Estimated by a model fitted to DFT

surrogate DFT-HSE06 predicts that Be on Hf's site next to Sc on Hf's site in HfO2 [Pca21] (remark: shallow levels aren't counted) has an acceptor ionization energy (0/−1) of 1.08 eV.

ML-DFT-HSE06 gives a complex of a substitutional Be impurity at the Si site and a substitutional B impurity at the C site (BeSi–BC) in 3C-silicon carbide [F-43m, cubic] (remark: shallow levels aren't counted) an ε(−1/−2) − Ev of 2.04 eV.